These calculated values have been blurred a little, so none is exact.

For diffusion of interstitial palladium in tetragonal SrTiO3 (strontium titanium oxide) (I4/mcm, tetragonal, q = +2), the 3D migration energy barrier E_m at the approximate r²SCAN level of theory is 3.3 eV.
At the approximate HSE06 level, the 3D migration energy barrier E_m for aluminum-vacancy-assisted migration of aluminum-site beryllium in cubic AlAs (aluminum arsenide) (F-43m, zinc-blende, q = -4) (remark: The guest and the vacancy have formal charges of one sign, so they may repel, and be kept together only by the definition) is 2.1 eV.
We consider diffusion of interstitial silver in cubic C (Fd-3m, diamond-cubic, q = +1), for which the approximate HSE06 3D migration energy barrier E_m is about 3.62 eV.
When diffusion of interstitial helium in cubic Cu2O (copper oxide) (Pn-3m, cuprite, q = 0) is treated with approximate r²SCAN, the 3D migration energy barrier E_m is about 0.01 eV.
For In migration by the vacancy mechanism in Ti (P63/mmc, hcp, on Ti's site, paired with a vacancy of Ti), we find the approximate r²SCAN migration barrier within the (0 0 1) plane to be 0.98 eV.
Property: migration barrier along [0 0 1]; system: diffusion of interstitial cobalt in tetragonal SnO2 (tin oxide) (P4_2/mnm, rutile, q = +2, unpaired electrons: 3); approximate HSE06 value: 0.30 eV.
For diffusion of interstitial lanthanum in orthorhombic Si2N2O (Cmc2_1, orthorhombic, q = +3), the approximate HSE06 migration barrier along [0 0 1] is 1.74 eV.
If you need the 3D migration energy barrier E_m for diffusion of interstitial ruthenium in hexagonal BeO (beryllium oxide) (P6_3mc, wurtzite, q = +2), approximate HSE06 gives about 3.05 eV.
We consider nickel-vacancy-assisted migration of nickel-site tantalum in cubic NiSi2 (nickel silicide) (Fm-3m, fluorite-type) (remark: In r2SCAN the search met a form with two or more host atoms on other elements' sites, 1.7 eV under the path's top), for which the approximate r²SCAN 3D migration energy barrier E_m is 3.0 eV.
Method: approximate r²SCAN; property: 3D migration energy barrier E_m; structure: In migration by the interstitial mechanism in CdTe (F-43m, zinc-blende, charge +1); value: about 0.6 eV.
System: diffusion of interstitial potassium in cubic GaSb (gallium antimonide) (F-43m, zinc-blende, q = +1); functional: approximate r²SCAN; 3D migration energy barrier E_m: about 1.4 eV.
The short answer is that the approximate r²SCAN 3D migration energy barrier E_m for Sb migration by the interstitial mechanism in InP (F-43m, zinc-blende, charge +3) is about 0.5 eV.
Here the 3D migration energy barrier E_m for diffusion of interstitial germanium in cubic ZnS (zinc sulfide) (F-43m, zinc-blende, q = 0) is given by approximate HSE06 as about 1.38 eV.
Here the 3D migration energy barrier E_m for In migration by the vacancy mechanism in Ge (Fd-3m, diamond-cubic, on Ge's site, paired with a vacancy of Ge, charge -1) (remark: At the lowest form or the saddle a carrier is only weakly bound, and spreads over much of the supercell) is given by approximate HSE06 as about 1.7 eV.
Result for oxygen-vacancy-assisted migration of oxygen-site nitrogen in trigonal La2O3 (lanthanum oxide) (P-3m1, hexagonal, q = -1) (remark: At the highest saddle the closed shell isn't the lowest electronic state), approximate r²SCAN level, migration barrier within the (0 0 1) plane: about 2.1 eV.
